Estimated by a model fitted to DFT

Compound & Space group & System & Functional & Result \\
\hline
monoclinic HfO2 & P21/c & Sc replacing a Hf atom beside Na replacing a Hf atom & ML-predicted HSE06 & defect-pair binding energy for Na_Hf(+1) + Sc_Hf(-1) → Na_Hf–Sc_Hf(0) 0.72 eV \\
4H-SiC & P63mc & Al in place of one C atom next to a Zn_C substitution & surrogate HSE06 & binding energy (positive if they attract) (between neutral defects) 1.3 eV \\